Predictions of a model fitted to DFT for materials that may not exist (not first-principles results):

Q: What does ML-r²SCAN+rVV10 with HSE06 band edges give for a tetragonal Pd4S(100) contact to tetragonal La2O2Te(103) (remark: this method failed a lab check)?
A: The n-SBH is 1.8 eV.